tetragonal Pb4PuTe5 (103) surface (No. 139) / ML-r²SCAN / work function 4.42 eV
hexagonal RbAu (No. 194) / ML-HSE06 / estimated band gap 0.86 eV
tetragonal KAg3Hg2Si2S8 (No. 81) / ML-r²SCAN / estimated band gap 1.13 eV
tetragonal Na2CoMg8 (113) surface (No. 123) / ML-r²SCAN / work function 3.28 eV
hexagonal Zr6NiGe2 (21-30) surface (No. 189) / ML-r²SCAN / surface energy 1.85 J/m2
rhombohedral Sr3GdCoO6 (No. 167) / ML-r2SCAN+U / electron effective mass 8.1 m_e
amorphous As74Sc21Ti5 oxynitride with 37% N / ML-HSE06 (remark: a learned potential made the glass) / estimated gap with tail states 3.17 eV
trigonal Sc2Ge2Se5 (0001) surface (No. 164) / ML-r2SCAN+rVV10 / ionization potential 5.80 eV
monoclinic Sc15InZr16O56 (No. 5) / ML-HSE06 / estimated band gap 5.58 eV
amorphous SiO2/HfO2 with a dipole layer of Mo oxide (3.6×10¹⁴ cations/cm²) / ML-r²SCAN (remark: a learned potential made the glass; this method failed a lab check; the HfO2 is largely crystalline) / threshold shift -0.245 V
orthorhombic YSc2Zn2 (No. 63) / ML-r²SCAN / plasma frequency 2.78 eV
interface between Hf5Si3 and Si (001), with Zr segregated at the interface / ML-r2SCAN with HSE06 band edges (remark: this method failed a lab check) / electron barrier 0.27 eV
monoclinic Nb4W3Mo4 (No. 12) / ML-r²SCAN / bulk modulus 249 GPa
orthorhombic Nb5CuB3 (No. 26) / ML-r²SCAN / estimated band gap 0.00 eV
CaAl3Zn5Co2Pd (R-3m) / ML-r²SCAN / plasma frequency 3.37 eV
orthorhombic Zn2CuPt7Rh (No. 47) / ML-r²SCAN / plasma frequency 4.59 eV
amorphous Y81Cu19 oxynitride with 50% N / ML-r2SCAN+rVV10 (remark: a learned potential made the glass) / formation energy -2.40 eV/atom
Ba3Y2O6 (I4/mmm), (001) surface / ML-r²SCAN / adsorption energy of CO by r2SCAN -0.71 eV
trigonal Na9V3TePtPbO18 (No. 163) / ML-r²SCAN / shear modulus 29.7 GPa
interface between ScRe2 and Si (111), with Al segregated at the interface / ML-r²SCAN / interface energy 0.12 J/m²
film of BaO (100) on Sr2Nb2O7 (010) / ML-r2SCAN+rVV10 (remark: this method failed a lab check) / work of separation 0.71 J/m²
tetragonal V5Cr4Fe (No. 123) / ML-r²SCAN / plasma frequency 4.71 eV
Bi (0001)/V-ended V2AlC (0001) interface / ML-r2SCAN+rVV10 (remark: this method failed a lab check) / work of separation 1.84 J/m²
Pd on HfO2 / ML-r²SCAN (remark: a learned potential made the glass; this method failed a lab check) / effective work function 4.96 eV